Rough figures, taken from calculations and perturbed at random

Compound & Space group & Case & Functional & Result \\
\hline
monoclinic HfO2 & P21/c & W substituting for Hf in the first coordination shell of the Sc-on-Hf substitution & approximate HSE06 & thermodynamic +1/0 level above the valence band 2.76 eV \\
HfZrO4 & Pc & Sc on Hf's site, an ordered alloy & approximate HSE06 & 0/-1 charge-state transition energy above the VBM 0.27 eV \\
4H-SiC & - & nearest-neighbour pair of Cl substituting for C and B on the C sublattice & approximate HSE06 & pair binding energy (B_C(-1) + Cl_C(+3) → B_C–Cl_C(+2)) 1.33 eV \\
monoclinic ZrO2 & - & Ta_Zr-Y_Zr complex & approximate HSE06 & binding energy (attraction positive) for Ta_Zr(0) + Y_Zr(-1) → Ta_Zr–Y_Zr(-1) 0.09 eV \\
La2O3 & - & +2 state of diffusing Ta interstitials, hexagonal, unpaired electrons: 3 & approximate r2SCAN & activation energy for migration (within the (0 0 1) plane) 2.65 eV \\
monoclinic Ga2O3 & - & Mg on the Ga sublattice and Si at a site normally held by Ga side by side & approximate HSE06 & pair binding energy for a Fermi level at mid-gap 0.47 eV \\
alpha-Al2O3 & R-3c & Y occupying one Al site with the Ti_Al substitutional defect as its nearest neighbour & approximate HSE06 & binding energy (positive if they attract) (Fermi level at the conduction band's bottom) 0.39 eV \\